Machine-learning estimates for real and hypothetical materials

Crystal	Space group	Functional	mh [m_0]
cubic Al3LuO6	No. 215	ML-r2SCAN	3.10